Task: estimate the ML-RPBE result for the (001) surface of Ho4Fe3Ge in Pmm2.
Answer: RPBE-calculated nitrogen adsorption energy ΔE_N* -1.51 eV